Wherever a method is named below, the value is a machine-learned estimate of what it would give, not a calculation or measurement. Some random noise has been added.

For reference, the ML-r2SCAN+rVV10 relaxed adhesion energy (work per area to split the interface, minimized over which surface keeps the impurity) for Sn(100) bonded to matlockite-structured LaOBr(001) with 7.8 atoms/nm² of hydrogen in between (remark: this method failed a lab check: a work of adhesion's change between two substrates) is 0.4 J m⁻².
Property: binding energy (drop in energy from two distant neutral defects to one neutral pair); system: an added titanium atom on top of the layer next to an added zinc atom on top of the layer in 1L MoS$_2$; ML-HSE06 value: 2.24 eV.
For the CuAu(101)/tugarinovite-structured MoO$_2$(-101) interface after the addition of titanium at 0.81 monolayer coverage (remark: this method has passed no lab check, and failed one on pairs that react), the interfacial work of separation expected from ML-r2SCAN+rVV10 is 2.0 J m⁻².
Going by ML-r²SCAN, the relaxed separation work for the Pd(111)/A-type sesquioxide-structured La$_2$O$_3$(0001) junction incorporating 9.4e14 atoms/cm² of oxygen (remark: not checked against measurements) should be 1.0 J m⁻².
Result for manganese at an interstitial site at the Si(001) face beneath a layer of TiIr (relaxed from COD 1523519) (remark: an idealized interface), ML-r²SCAN level, segregation energy (best interface site versus semiconductor bulk, negative values favour pile-up): about -2.8 eV.
ML-HSE06 binding energy (positive if they attract) (between neutral defects) for the Cu-Au pair (Cu_Ge–Au_i) in diamond-cubic germanium: 1.7 eV.
